Source of all values: a machine-learned model estimating the named method's output, not calculations or measurements. Some random noise has been added.

We report the estimated hybrid DFT (HSE06) interstitial-to-cluster binding energy for an extra ruthenium atom between lattice sites trapped by a monovacancy with four Ga substituted in its first shell in diamond-cubic Ge (remark: all defects neutral) as 2.56 eV.
The value we adopt for the estimated hybrid DFT (HSE06) binding energy E$_{b}$ (positive = bound) for neutral pair from neutral constituents of a cadmium–tin defect pair (CdSi–SnGe) in zinc-blende Si$_{0.5}$Ge$_{0.5}$ (F-43m, #216, ordered arrangement of the alloy atoms) is about 0.39 eV.
Entry for interstitial H next to interstitial Li in zinc-blende SiGe (F-43m, an ordered alloy): estimated hybrid DFT (HSE06) binding energy E<sub>b</sub> (neutral pair from neutral constituents, positive means attraction) = 0.6 eV.
The predicted pairing energy for neutral defects (energy released on pairing) for S on Si's site next to interstitial Sc in diamond cubic Si (Fd-3m), using estimated hybrid DFT (HSE06), is 1.6 eV.
Our estimated hybrid DFT (HSE06) estimate of the E_bind (energy cost of separating the pair) for neutral pair from neutral constituents for substitutional Ga paired with substitutional Ga in diamond-cubic germanium (Fd-3m) is about 0.4 eV.
